These calculated values have been blurred a little, so none is exact.

We report the approximate r2SCAN transition level above valence band (-3/-4) for a v_Al-Ca_Al pair in sapphire (Al2O3) (remark: Ca_Al–v_Al(-4) may not be converged; Ca_Al–v_Al can rearrange into a lower defect) as about 2.15 eV.
Result for P63/mmc Cd(0001) on Pca21 ZrO2(210) (remark: this method failed a lab check: a barrier's change between two metals on one substrate), approximate r²SCAN+rVV10 with HSE06 band edges level, electron barrier: about 1.63 eV.
What does approximate r2SCAN give for the migration barrier (in all three dimensions) of migration of the hafnium interstitial in zinc-blende GaP (F-43m, No. 216, q=0, unpaired electrons: 2)? about 1.1 eV.
For the metastable transition level below conduction band (+2/+1) for a vacancy of O next to interstitial H in HfSiO4 (I41/amd) (remark: the atom fills the vacancy), the approximate HSE06 value is 7.17 eV.
Based on approximate HSE06, the binding energy (positive if they attract) (C_Si(0) + In_Si(-1) → C_Si–In_Si(-1)) for C on Si's site next to In on Si's site in diamond cubic Si (Fd-3m) is estimated at about 0.79 eV.
